Estimates for ideal, clean interfaces

Crystal, Method, Remark, Work per unit area to separate the interface into two free surfaces [J/m2]
cubic InSb(110)/trigonal BiPO₄(101̄0) interface, ML-r2SCAN+rVV10, -, 0.41
Cmcm Pd3S(110) on Fm-3m TaN(100), ML-r2SCAN+rVV10, -, 2.49
I41/amd Sn(100) on P-43m Cu3TaTe4(110), ML-r2SCAN+rVV10, this method failed a lab check: work of separation, 0.69
F-43m GaAs(110) on Fm-3m LiBr(110), ML-r2SCAN+rVV10, -, 0.62
antifluorite K₂Te(111)/orthorhombic LaGaO₃(110) interface, ML-r2SCAN+rVV10, -, 0.67
cubic AuZn(110)/α-V₃S(100) interface, ML-r2SCAN+rVV10, -, 2.73
orthorhombic NiGe(101)/rhombohedral KYS₂(0001) interface, ML-r2SCAN+rVV10, this method failed a lab check: work of separation, 0.46
trigonal CaMg₂As₂(101̄1)/monoclinic NdSe₂(100) interface, ML-r2SCAN+rVV10, -, 0.78
Immm V3B4(001) on Fd-3m C(111), ML-r2SCAN+rVV10, this method failed a lab check: work of separation, 6.08
hexagonal Mg(101̄0)/antifluorite K₂S(111) interface, ML-r2SCAN+rVV10, this method failed a lab check: work of separation, 0.39
tetragonal FePt(101)/tetragonal TiAl₃(001) interface, ML-r2SCAN+rVV10, -, 4.12
C2/m Nb2Se(100) on P-3m1 Co2AlSi2(11-20), ML-r2SCAN+rVV10, -, 2.42
cubic MgPd(100)/hexagonal Pt₂Ge(101̄0) interface, ML-r2SCAN+rVV10, -, 3.25
orthorhombic Co₂Si(001)/monoclinic Pt₃Si(111̄) interface, ML-r2SCAN+rVV10, -, 3.81
anti-ThCr2Si2-type Gd₂BiO₂(101)/orthorhombic LaRh(010) interface, ML-r2SCAN+rVV10, -, 1.29
Fd-3m Bi2Ir2O7(111) on R-3m RbNdSe2(0001), ML-r2SCAN+rVV10, this method failed a lab check: work of separation, 0.59